triclinic SrCaAl$_3$Si$_8$C$_9$N$_3$ (#1) / ML-TASK / predicted band gap 2.48 eV
TaS$_2$/InAs(001) / ML-DFT-r2SCAN / specific interfacial energy 0.37 J m-2